Estimates, from a fitted model

For each compound: ML-estimated energy gap [eV]; ML-estimated Debye characteristic temperature [kelvin]; ML-estimated highest optical phonon frequency [cm⁻¹]; ML-estimated linear expansion coefficient [×10⁻⁶ K⁻¹]; ML-estimated volume per atom [Å^3]
OsP4Sn4 is 0.8 320 366 9.3 21
As4Br8Lu3O13Sb is 3.4 200 952 15.9 21
RuAs4 is 0.31 410 309 8.9 18.1
NiO6P2 is 5.0 560 1269 10.6 11.4
AgBOS is 3.1 220 1485 14.0 15.9
Br18Cl4Cs8HgIr3 is 1.4 110 281 35.9 34
B0.97N0.03Br3 is 4.1 110 815 33.1 31
Br4NiY4 is 0.64 220 237 19.7 28
TmV2BiS0.5O7.5 is 2.0 340 1005 8.4 13.5
B4GeLi2O9 is 6.1 640 1325 11.5 9.5
In0.9Ga0.1CuS2 is 1.5 280 345 8.6 21
NdGaAs2 is 0.66 290 235 12.0 22
I6IrNa2O18 is 2.1 240 852 25.8 14.8
Ga5Rb2S14ScZn4 is 3.2 280 430 11.0 23
ordered Te0.5S0.5Pb is 0.34 170 76.2 20.6 30
RbIBr1.97Al0.03 is 2.1 110 215 49.6 38
Al2BaS4 is 5.0 290 525 12.0 25
B3CoNaO6 is 3.6 580 1447 14.0 9.8
RbEr2PS7 (space group C2/c) is 2.9 240 567 15.8 24
Fe0.29P1.71O3 is 3.4 400 1237 12.9 13.8
Rb5Sb3Si is 1.1 130 382 31.4 40
Rb3Na4.5Ag4.5P4S16 is 2.8 220 573 22.4 24
Y3AgSiS7 is 2.7 310 538 10.7 20
FO3 is 4.0 190 1479 42.0 14.0
CuGa0.84In0.16Te2 is 1.2 220 212 9.6 27
Zn3.96Co0.04La6SeO12 is 3.3 360 637 10.0 15.9
Cu0.9Zn0.1Cl is 3.0 190 257 14.9 20
Fe2LaO6Sc is 2.0 510 688 10.2 11.5
KNb2.4Ta0.6Te2O12 is 3.5 330 959 9.9 15.0
As2FeTe (space group Im-3) is 0.34 300 297 11.7 19.9
BCrH6O11P2 is 3.9 490 3029 16.5 9.7
BrHgLiSe is 2.5 140 375 27.5 26